Estimated by a model fitted to DFT

Within surrogate r²SCAN+rVV10, the Zr(0001)/W2C(111) interface (remark: this method has passed no lab check, and failed one on pairs that react) is found to have a work of separation of 4.35 J/m². Within surrogate r²SCAN+rVV10, P-6m2 NbN(10-12) on P63mc MoN(10-10) is found to have a work of separation of 4.96 J/m². Within surrogate r²SCAN+rVV10, the Ag(001)/Nb2O5(110) interface (remark: this method failed a lab check: a work of adhesion's change between two substrates) is found to have a work of separation of 0.78 J/m². Within surrogate r²SCAN+rVV10, the TaS2(0001)/RbHoO2(0001) interface (remark: this method failed a lab check: work of separation) is found to have a work of separation of 0.6 J/m².